Surrogate-model predictions

| Compound | Method | Remark | Work of separation [J/m²] |
|---|---|---|---|
| Cu3TaSe4(100)/GaAs(100) stack | ML-predicted r2SCAN+rVV10 | - | 0.99 |
| I4/mmm In(101) on P63/mmc Tm(0001) | ML-predicted r2SCAN+rVV10 | - | 2.4 |
| Ti(10-11)/Ti2AlC(0001) stack | ML-predicted r2SCAN+rVV10 | - | 4.2 |
| FeAl3Si2(001)/TaNi2(001) stack | ML-predicted r2SCAN+rVV10 | - | 4.48 |
| IrGe4(10-10)/HoTl(100) stack | ML-predicted r2SCAN+rVV10 | - | 3.12 |
| Bi(01-12)/hexagonal CdSe(10-10) stack | ML-predicted r2SCAN+rVV10 | this method failed a lab check: work of separation | 0.36 |
| P63/mmc Dy(10-11) on I-4 Zr3Te(101) | ML-predicted r2SCAN+rVV10 | - | 2.25 |
| P63/mmc Hf(10-10) on Immm Na2PtO2(011) | ML-predicted r2SCAN+rVV10 | this method failed a lab check: work of separation | 2.25 |
| Pbcn Mo2C(111) on Pm-3m TbMg(100) | ML-predicted r2SCAN+rVV10 | - | 3.45 |
| Mo(110)/PtAs2(110) stack | ML-predicted r2SCAN+rVV10 | this method failed a lab check: work of separation | 3.6 |
| Mo(100)/ZrMo2(111) stack | ML-predicted r2SCAN+rVV10 | - | 5.19 |
| Ce(111) on Nb2C(01−12) (anti-CdI2 structure) | ML-predicted r2SCAN+rVV10 | this method has passed no lab check, and failed one on pairs that react | 2.92 |
| NbPd3(001)/TlInS2(10-12) stack | ML-predicted r2SCAN+rVV10 | this method failed a lab check: work of separation | 2.4 |
| trigonal SiO2(10-11)/Ba2ZnBi2(010) stack | ML-predicted r2SCAN+rVV10 | - | 1.41 |
| AgGaSe2(101)/InP(110) stack | ML-predicted r2SCAN+rVV10 | - | 0.65 |
| LaRu2(100)/Co2FeAl(100) stack | ML-predicted r2SCAN+rVV10 | - | 4.04 |
| TbZn(111)/Pt(111) stack | ML-predicted r2SCAN+rVV10 | - | 4.6 |
| TaC(100)/LiPd(10-10) stack | ML-predicted r2SCAN+rVV10 | - | 2.44 |
| YbSi2(11-20)/MgB2(10-11) stack | ML-predicted r2SCAN+rVV10 | - | 1.96 |
| Im-3m W(110) on Pm-3m YbPd(111) | ML-predicted r2SCAN+rVV10 | - | 3.45 |
| P6/mmm FeSn(10-10) on F-43m GaN(110) | ML-predicted r2SCAN+rVV10 | this method failed a lab check: work of separation | 1.89 |
| Pt2Ge3(001)/InGaP2(100) [zincblende (110)] stack | ML-predicted r2SCAN+rVV10 | this method failed a lab check: work of separation | 1.37 |
| R-3m PdCoO2(0001) on I-42d CuInTe2(110) | ML-predicted r2SCAN+rVV10 | this method failed a lab check: work of separation | 2.51 |
| RuO2(110)/Cu(001) interface | ML-predicted r2SCAN+rVV10 | this method has passed no lab check, and failed one on pairs that react | 2.05 |